Approximate values from a learned model for materials that may not exist:

tetragonal Yb2Mo3O12 [#113], neutral missing molybdenum atom (v_Mo), molybdenum-rich environment by ML-DFT-r2SCAN => formation enthalpy 10.87 eV
hexagonal Zr6Sn2P [#189] by ML-DFT-r2SCAN => ΔHf -0.79 eV per atom
monoclinic GdHg7Zn8PSe8S7 [#8], missing selenium atom (v_Se), under the most favorable growth conditions for the defect by ML-r²SCAN+rVV10 with HSE06 band edges (remark: further charges may be stable) => formation energy with the Fermi level at midgap 1.31 eV
P63/mmc NiSb(10-11) on F-43m GaN(110) by ML-r²SCAN+rVV10 (remark: this method failed a lab check) => work of separation 1.92 J/m^2